Estimates, from a fitted model

For each compound: ML-estimated coefficient of thermal conductivity [W/(cm K)]; ML-estimated linear thermal expansion coefficient [10⁻⁶/K]; ML-estimated Debye temperature [K]; ML-estimated formation energy [eV per atom]
Zr0.6Ti0.4CoSb = 0.12, 8.6, 400, -0.72
O3GeAs7 = 0.033, 11.3, 240, -0.59
Te2VP2 = 0.036, 13.5, 230, -0.35
CuCo0.44Sn1.56S4 (Fd-3m, cubic) = 0.011, 11.8, 290, -0.53
Mn2Si3H8N8 = 0.039, 11.9, 520, -0.64
Sb3Ni = 0.21, 11.8, 240, -0.17
KAlGe3O8 = 0.026, 7.7, 420, -2.3
P21/m SrPd2S4 = 0.021, 12.6, 250, -0.9